Estimates, from a fitted model

For each compound: ML-estimated lattice thermal conductivity [W/(m K)]; ML-estimated average volume per atom [Å³]
DyAgAs2: 2.66, 20.2
La0.89Ru2Fe2Sb12.02 (lanthanum ruthenium iron antimonide): 1.52, 23.1
VGeTe3: 2.04, 27.1
Nb2AsCu: 7.4, 15.69
Tl0.0008Cu0.0092Bi2Se3 (thallium copper bismuth selenide): 0.94, 28.4
R-3 GeGaTe3: 1.34, 29.8
MnAgSb (manganese silver antimonide): 1.43, 21.4
Y5Sb2Sn2: 2.60, 27.7
Pt5Bi2Sb6 (platinum bismuth antimonide): 2.21, 22.6
Sb2TeI (C2/m, monoclinic): 0.75, 35.0
Cu0.01Bi2Te2.1Se0.9: 0.96, 32.4
Ga5TeSnAs3: 8.0, 25.0
TiTeS: 3.72, 23.0
SnBiSb3 (tin bismuth antimonide): 1.23, 30.6
Ba3GaSb3 (barium gallium antimonide): 0.81, 37.5
Ga1.7Cu1.21S1.79 (gallium copper sulfide): 4.34, 18.44